Estimated by a model fitted to DFT

Q: What does ML-estimated r2SCAN+rVV10 give for MgB2 (10-11) deposited on Ta5N6 (0001)?
A: The work of separation is 2.73 J/m².

Q: What does ML-estimated r2SCAN+rVV10 give for KCuO2 (110) deposited on FeAs2 (001)?
A: The work of separation is 1.05 J/m².

Q: What does ML-estimated r2SCAN+rVV10 give for BaMg2Bi2 (10-11) deposited on TbVO4 (100)?
A: The work of separation is 0.8 J/m².

Task: estimate the ML-estimated r2SCAN+rVV10 result for LaSe (100) deposited on PtGeSe (100) (remark: this method failed a lab check: work of separation).
Answer: work of separation 2.04 J/m²

Q: What does ML-estimated r2SCAN+rVV10 give for HfMo2 (100) deposited on ZrTe3 (001)?
A: The work of separation is 2.34 J/m².

Q: What does ML-estimated r2SCAN+rVV10 give for Cu (001) deposited on C40-type NbSi2 (11−21) (remark: this method has passed no lab check, and failed one on pairs that react)?
A: The work of separation is 3.19 J/m².

Task: estimate the ML-estimated r2SCAN+rVV10 result for HfMo2 (110) deposited on Tc (10-10).
Answer: work of separation 5.05 J/m²

Q: What does ML-estimated r2SCAN+rVV10 give for InAs (110) deposited on ZrSe3 (001)?
A: The work of separation is 0.24 J/m².

Q: What does ML-estimated r2SCAN+rVV10 give for Pt (110) deposited on Hf2Ge (101)?
A: The work of separation is 5.48 J/m².

Q: What does ML-estimated r2SCAN+rVV10 give for V (110) deposited on PtCoO2 (01-12)?
A: The work of separation is 4.57 J/m².

Q: What does ML-estimated r2SCAN+rVV10 give for Im-3m K(100) on Fm-3m Ni(111)?
A: The work of separation is 0.92 J/m².

Task: estimate the ML-estimated r2SCAN+rVV10 result for Ru (10-10) deposited on ScVO4 (101) (remark: this method failed a lab check: work of separation).
Answer: work of separation 1.61 J/m²

Q: What does ML-estimated r2SCAN+rVV10 give for Hf (0001) deposited on CuAl2-type Ta2B (101) (remark: this method has passed no lab check, and failed one on pairs that react)?
A: The work of separation is 4.55 J/m².

Q: What does ML-estimated r2SCAN+rVV10 give for Pt3Te4 (0001) deposited on ThIr5 (0001)?
A: The work of separation is 2.31 J/m².

Q: What does ML-estimated r2SCAN+rVV10 give for Cr5B3 (112) deposited on hexagonal Co (10-10)?
A: The work of separation is 4.67 J/m².

Task: estimate the ML-estimated r2SCAN+rVV10 result for NiB (010) deposited on TiO (201).
Answer: work of separation 2.59 J/m²